Estimates, from a fitted model

For each compound: ML-estimated band gap [eV]; ML-estimated room-temperature thermal conductivity [W/(cm K)]; ML-estimated volume per atom [Å³]; ML-estimated hardness H [GPa]; ML-estimated melting point [kelvins]
KFe0.8Co0.2S2: 1.20 0.025 24.3 1.55 1086
Al0.67Ga0.33As: 2.18 0.18 22.7 6.0 1606
GaSb0.6As0.4: 0.72 0.11 25.9 5.1 1086
La(GaO2)3: 4.57 0.036 12.51 9.3 1961
KCdAsSe3: 1.96 0.0065 28.8 0.93 815
Na5Tb2BiTe7: 1.13 0.0060 31.3 1.10 1203
Li2MgAs4O12: 5.24 0.034 11.62 5.3 1145
CsV(CuS2)2: 1.49 0.013 23.9 2.27 1173
Sr3As2: 1.17 0.015 32.3 1.99 1797
Zn0.8Be0.2Te: 2.59 0.058 26.9 1.91 1400
Gd4GaBiS9: 2.14 0.0079 22.4 3.24 1556
Sb8Pb3S14.98O0.02: 1.53 0.008 24.6 0.89 880
Sn0.9966Te0.99S0.01: 0.22 0.033 31.6 0.53 1059
Hf0.83Ta0.5N0.17O1.5: 1.47 0.042 12.18 16.5 2470
TbTa0.9Nb0.1O4: 4.63 0.025 12.49 5.5 2175
CuIn0.69Al0.31Se2: 1.35 0.024 23.4 2.45 1270